{"compound": "β-Al₁.₅In₀.₂₅Ga₀.₂₅O₃/β-Al₁.₂₅In₀.₅Ga₀.₂₅O₃ interface (substrate: β-Al₀.₅Ga₁.₅O₃(001))", "method": "an ML model of a dielectric-dependent hybrid with spin–orbit coupling", "remark": "this method failed a lab check", "conduction band offset (second layer relative to the first layer) [eV]": -0.48}
{"compound": "PbZr₀.₅Ti₀.₅O₃/BiAl₀.₅Y₀.₅O₃ interface (substrate: CaZr₀.₇₅Hf₀.₂₅O₃(001))", "method": "an ML model of a dielectric-dependent hybrid with spin–orbit coupling", "remark": "this method failed a lab check", "conduction band offset (second layer relative to the first layer) [eV]": 0.08}
{"compound": "β-Al₀.₅In₀.₅GaO₃/β-AlGaO₃ interface (substrate: β-Ga₂O₃(010))", "method": "an ML model of a dielectric-dependent hybrid with spin–orbit coupling", "remark": "this method failed a lab check", "conduction band offset (second layer relative to the first layer) [eV]": 1.20}
{"compound": "LaScO₃/BaZr₀.₅Sn₀.₅O₃ interface (substrate: NdScO₃(001))", "method": "an ML model of a dielectric-dependent hybrid with spin–orbit coupling", "remark": "this method failed a lab check", "conduction band offset (second layer relative to the first layer) [eV]": 0.01}
{"compound": "SrGeO3/NaTaO3 on KNbO3(001)", "method": "an ML model of a dielectric-dependent hybrid with spin–orbit coupling", "remark": "this method failed a lab check", "conduction band offset (second layer relative to the first layer) [eV]": 1.67}
{"compound": "KTaO₃/KTa₀.₂₅Nb₀.₇₅O₃ interface (substrate: Sr₀.₅Ca₀.₅HfO₃(001))", "method": "an ML model of a dielectric-dependent hybrid with spin–orbit coupling", "remark": "this method failed a lab check", "conduction band offset (second layer relative to the first layer) [eV]": -0.58}
{"compound": "β-Al₁.₅Ga₀.₅O₃/β-Al₁.₂₅Ga₀.₇₅O₃ interface (substrate: β-Ga₂O₃(001))", "method": "an ML model of a dielectric-dependent hybrid with spin–orbit coupling", "remark": "this method failed a lab check", "conduction band offset (second layer relative to the first layer) [eV]": -0.17}
{"compound": "β-Al₁.₂₅In₀.₅Ga₀.₂₅O₃/β-Al₁.₂₅In₀.₂₅Ga₀.₅O₃ interface (substrate: β-Al₀.₇₅Ga₁.₂₅O₃(001))", "method": "an ML model of a dielectric-dependent hybrid with spin–orbit coupling", "remark": "this method failed a lab check", "conduction band offset (second layer relative to the first layer) [eV]": 0.27}
{"compound": "PbTiO₃/Sr₀.₅Pb₀.₅TiO₃ interface (substrate: NdScO₃(001))", "method": "an ML model of a dielectric-dependent hybrid with spin–orbit coupling", "remark": "this method failed a lab check", "conduction band offset (second layer relative to the first layer) [eV]": 0.10}
{"compound": "β-Al₀.₅In₀.₂₅Ga₁.₂₅O₃/β-Al₁.₅In₀.₂₅Ga₀.₂₅O₃ interface (substrate: β-AlIn₀.₂₅Ga₀.₇₅O₃(2̄01))", "method": "an ML model of a dielectric-dependent hybrid with spin–orbit coupling", "remark": "this method failed a lab check", "conduction band offset (second layer relative to the first layer) [eV]": 0.73}
{"compound": "β-In0.25Ga1.75O3/β-Al1.25In0.5Ga0.25O3 on β-Al2S3(010)", "method": "an ML model of a dielectric-dependent hybrid with spin–orbit coupling", "remark": "this method failed a lab check", "conduction band offset (second layer relative to the first layer) [eV]": 0.62}
{"compound": "β-In₀.₅Ga₁.₅O₃/β-AlGaSe₃ interface (substrate: β-Al₀.₂₅Ga₁.₇₅O₃(010))", "method": "an ML model of a dielectric-dependent hybrid with spin–orbit coupling", "remark": "this method failed a lab check", "conduction band offset (second layer relative to the first layer) [eV]": 0.76}
{"compound": "β-Al₁.₅In₀.₅O₃/β-Al₀.₅Ga₁.₅O₃ interface (substrate: β-Al₁.₂₅Ga₀.₇₅O₃(010))", "method": "an ML model of a dielectric-dependent hybrid with spin–orbit coupling", "remark": "this method failed a lab check", "conduction band offset (second layer relative to the first layer) [eV]": -0.22}
{"compound": "KTaO₃/SrHfO₃ interface (substrate: SrTiO₃(001))", "method": "an ML model of a dielectric-dependent hybrid with spin–orbit coupling", "remark": "this method failed a lab check", "conduction band offset (second layer relative to the first layer) [eV]": 2.42}
{"compound": "β-Al₀.₅In₀.₂₅Ga₁.₂₅O₃/β-Al₀.₇₅Ga₁.₂₅O₃ interface (substrate: β-Al₀.₅In₀.₅GaO₃(001))", "method": "an ML model of a dielectric-dependent hybrid with spin–orbit coupling", "remark": "this method failed a lab check", "conduction band offset (second layer relative to the first layer) [eV]": 0.36}
{"compound": "AgTaO3/SrZrO3 on KTa0.75Nb0.25O3(001)", "method": "an ML model of a dielectric-dependent hybrid with spin–orbit coupling", "remark": "this method failed a lab check", "conduction band offset (second layer relative to the first layer) [eV]": 1.68}
{"compound": "β-In₀.₂₅Ga₁.₇₅O₃/β-In₀.₅Ga₁.₅O₃ interface (substrate: β-Al₀.₂₅Ga₁.₇₅O₃(001))", "method": "an ML model of a dielectric-dependent hybrid with spin–orbit coupling", "remark": "this method failed a lab check", "conduction band offset (second layer relative to the first layer) [eV]": -0.19}
{"compound": "Y₀.₅Bi₀.₅Al₀.₂₅In₀.₇₅O₃/SrSnO₃ interface (substrate: PrScO₃(001))", "method": "an ML model of a dielectric-dependent hybrid with spin–orbit coupling", "remark": "this method failed a lab check", "conduction band offset (second layer relative to the first layer) [eV]": -1.24}
{"compound": "Sr0.5Pb0.5SnO3/SrHf0.25Sn0.75O3 on KNbO3(001)", "method": "an ML model of a dielectric-dependent hybrid with spin–orbit coupling", "remark": "this method failed a lab check", "conduction band offset (second layer relative to the first layer) [eV]": 0.97}
{"compound": "β-Al₀.₇₅In₀.₂₅GaO₃/β-Al₁.₂₅In₀.₅Ga₀.₂₅O₃ interface (substrate: β-Al₁.₂₅Ga₀.₇₅O₃(010))", "method": "an ML model of a dielectric-dependent hybrid with spin–orbit coupling", "remark": "this method failed a lab check", "conduction band offset (second layer relative to the first layer) [eV]": -0.18}
{"compound": "Sr₀.₅Pb₀.₅SnO₃/SrHf₀.₇₅Sn₀.₂₅O₃ interface (substrate: BaSnO₃(001))", "method": "an ML model of a dielectric-dependent hybrid with spin–orbit coupling", "remark": "this method failed a lab check", "conduction band offset (second layer relative to the first layer) [eV]": 2.52}
{"compound": "Ba0.5Sr0.5TiO3/KTa0.75Nb0.25O3 on BiAlO3(001)", "method": "an ML model of a dielectric-dependent hybrid with spin–orbit coupling", "remark": "this method failed a lab check", "conduction band offset (second layer relative to the first layer) [eV]": -0.26}
{"compound": "KTaO₃/BaZrO₃ interface (substrate: SrHfO₃(001))", "method": "an ML model of a dielectric-dependent hybrid with spin–orbit coupling", "remark": "this method failed a lab check", "conduction band offset (second layer relative to the first layer) [eV]": 1.41}
{"compound": "KNb₀.₇₅Sb₀.₂₅O₃/La₀.₅Y₀.₅Al₀.₂₅Sc₀.₇₅O₃ interface (substrate: LaAl₀.₇₅In₀.₂₅O₃(001))", "method": "an ML model of a dielectric-dependent hybrid with spin–orbit coupling", "remark": "this method failed a lab check", "conduction band offset (second layer relative to the first layer) [eV]": 3.44}